{"compound": "InSr2F7(001)", "space_group": "P21/c", "system": "from the bulk band edges", "method": "ML-r²SCAN+rVV10", "E_vac − E_VBM [eV]": 7.87}
{"compound": "V2Be2O7(111)", "space_group": "C2/c", "system": "from the bulk band edges", "method": "ML-r2SCAN meta-GGA", "E_vac − E_VBM [eV]": 8.29}
{"compound": "AgSbSeS(301)", "space_group": "Pnma", "system": "from the bulk band edges", "method": "ML-r²SCAN+rVV10", "E_vac − E_VBM [eV]": 5.44}
{"compound": "ordered Mg0.5Zn0.5Te(110)", "space_group": "P-4m2", "system": "from the bulk band edges", "method": "ML-r²SCAN+rVV10", "E_vac − E_VBM [eV]": 5.75}
{"compound": "GeS (germanium(II) sulfide)", "space_group": "Cmc21", "system": "(110) facet, from the bulk band edges", "method": "ML-r²SCAN+rVV10", "E_vac − E_VBM [eV]": 5.13}
{"compound": "SrZrB2O6(11-29)", "space_group": "R-3", "system": "from the bulk band edges", "method": "ML-r2SCAN meta-GGA", "E_vac − E_VBM [eV]": 7.26}
{"compound": "Tm2O2Se (thulium oxide selenide)", "space_group": "P-3m1", "system": "(0001) facet, from the bulk band edges", "method": "ML-r2SCAN meta-GGA", "remark": "4f levels left out", "E_vac − E_VBM [eV]": 4.77}
{"compound": "C14H9CuNO5(10-1)", "space_group": "P21", "system": "from the bulk band edges", "method": "ML-r²SCAN+rVV10", "E_vac − E_VBM [eV]": 5.73}
{"compound": "C8H10N8O2(010)", "space_group": "P21/c", "system": "from the bulk band edges", "method": "ML-r²SCAN+rVV10", "E_vac − E_VBM [eV]": 6.06}
{"compound": "VNbY2O8(100)", "space_group": "I-4", "system": "from the bulk band edges", "method": "ML-HSE06 hybrid DFT", "E_vac − E_VBM [eV]": 8.25}
{"compound": "AlInO3(0001)", "space_group": "R-3", "system": "from the bulk band edges", "method": "ML-r2SCAN meta-GGA", "E_vac − E_VBM [eV]": 6.15}
{"compound": "C4H10N3O5P(001)", "space_group": "P-1", "system": "from the bulk band edges", "method": "ML-HSE06 hybrid DFT", "E_vac − E_VBM [eV]": 7.06}
{"compound": "Rb3Se2Cl9(10-11)", "space_group": "P63/mmc", "system": "from the bulk band edges", "method": "ML-HSE06 hybrid DFT", "E_vac − E_VBM [eV]": 6.67}
{"compound": "URbSbO6(100)", "space_group": "P41", "system": "from the bulk band edges", "method": "ML-r²SCAN+U", "E_vac − E_VBM [eV]": 6.39}
{"compound": "AlSb (aluminium antimonide)", "space_group": "P63mc", "system": "(21-30) facet, from the bulk band edges", "method": "ML-r²SCAN+rVV10", "E_vac − E_VBM [eV]": 4.96}
{"compound": "CsCdBr3", "space_group": "Pnma", "system": "(100) surface, from the bulk band edges", "method": "ML-r²SCAN+rVV10", "E_vac − E_VBM [eV]": 6.90}